Properties predicted by machine learning for possibly hypothetical materials (not simulated directly).

## K3LuF6 (C2/m)
ML-r2SCAN shifted to the HSE06 gap results
birefringence value (Δn) at λ = 589 nm: 0.0021